crystal	symmetry	functional	direct absorption onset at α = 10 μm⁻¹ [eV]
RaCe$_2$S$_5$	P2$_1$/c, monoclinic	ML-r²SCAN shifted to the HSE06 gap	1.84
CaV3O8	C2/m	ML-r²SCAN+U shifted to the HSE06 gap	3.75
PmTiCrMoS$_6$	C2/c, monoclinic	ML-r²SCAN+U shifted to the HSE06 gap	1.63
C$_{16}$H$_{14}$I$_2$Mo$_2$N$_6$O$_5$	P$\bar{1}$, triclinic	ML-r²SCAN+rVV10 shifted to the HSE06 gap	2.92
LaScGe$_2$O$_7$	C2, monoclinic	ML-r²SCAN shifted to the HSE06 gap	6.50
MnAl$_2$UO$_8$	Cmmm, orthorhombic	ML-r²SCAN+U shifted to the HSE06 gap	3.55
InNb(PO4)2(SO4)	Cc	ML-r²SCAN shifted to the HSE06 gap	4.72
Si$_4$H$_{10}$LaFN$_2$O	P$\bar{1}$, triclinic	ML-r²SCAN+rVV10 shifted to the HSE06 gap	6.29
Mg$_2$VO$_4$Cl	Pbcm, orthorhombic	ML-r²SCAN shifted to the HSE06 gap	5.08
Tl$_2$SiTe$_2$Zn	C2/m, monoclinic	ML-r²SCAN+rVV10 shifted to the HSE06 gap	1.88
Rb$_7$NaH$_2$Cl$_{12}$	C2/c, monoclinic	ML-r²SCAN+rVV10 shifted to the HSE06 gap	5.81
CsAgN2H4S2O6	P-1	ML-r²SCAN shifted to the HSE06 gap	7.47
HoTa$_3$O$_9$	Pnma, orthorhombic	ML-r²SCAN shifted to the HSE06 gap	5.23
BaAl$_2$O$_3$S	Imm2, orthorhombic	ML-r²SCAN shifted to the HSE06 gap	6.26
M-neodymium tantalate	-	ML-r²SCAN shifted to the HSE06 gap	6.31
TlAlP$_2$S$_7$	P2$_1$/c, monoclinic	ML-r²SCAN shifted to the HSE06 gap	4.09